Estimates, from a fitted model

For each compound: ML-estimated room-temperature thermal conductivity [W m⁻¹ K⁻¹]; ML-estimated Debye θ [K]; ML-estimated hardness [GPa]; ML-estimated shear modulus G [GPa]; ML-estimated melting point [K]
Al₄CaF₂O₆ 4.03 650 8.9 60 1982
KSr2LaTi4O12 2.22 540 8.1 91 1939
KLaZr₂O₆ (Pm-3m, #221) 3.58 540 8.9 86 2518
Mg₀.₉₈Ni₀.₀₂SiN₂Yb₀.₀₂O₀.₀₃ 17.5 850 17.4 105 2136
SbTe₂I 0.87 140 0.70 11.3 702
BaTl₂SiS₆ 0.50 190 1.87 14.4 1016
AsCl₅ 1.33 150 0.64 4.42 248
CsPb₂F₀.₅Br₄.₅ 0.251 110 0.417 7.6 733